Machine-learning estimates, not calculations

* 4H-SiC [P63mc], Ga on Si's site next to Mo on Si's site: ML-estimated DFT-HSE06 complex binding energy (positive = bound) for Ga_Si⁻ + Mo_Si⁺ ⇌ (Ga_Si-Mo_Si)⁰ 0.58 eV
* alpha-Al2O3 [R-3c], N on O's site next to interstitial Ni: ML-DFT-HSE06 complex binding energy (positive = bound) for N_O³⁺ + Niᵢ²⁺ ⇌ (N_O-Niᵢ)⁵⁺ -1.61 eV
* wurtzite GaN [P63mc], B on Ga's site next to Zr on Ga's site: surrogate DFT-HSE06 complex binding energy (positive = bound) for neutral defects 0.16 eV
* o-hafnium oxide [Pca2₁, No. 29], pair made of substitutional Cd on the Hf site and substitutional Ta on the Hf site: surrogate DFT-HSE06 complex binding energy (positive = bound) for Cd_Hf²⁻ + Ta_Hf⁻ ⇌ (Cd_Hf-Ta_Hf)³⁻ -0.16 eV
* aluminum nitride (AlN), pair made of substitutional Ta on the Al site and a missing Al atom: surrogate DFT-HSE06 complex binding energy (positive = bound) for Ta_Al²⁺ + v_Al²⁻ ⇌ (Ta_Al-v_Al)⁰ 2.82 eV
* monoclinic ZrO2 [P21/c], Al on Zr's site next to P on O's site: surrogate DFT-HSE06 complex binding energy (positive = bound) for Al_Zr⁻ + P_O³⁺ ⇌ (Al_Zr-P_O)²⁺ 2.88 eV
* alpha-quartz SiO2 [P3221], interstitial N next to interstitial O: estimated DFT-HSE06 complex binding energy (positive = bound) for p-type limit, EF = Ev 0.53 eV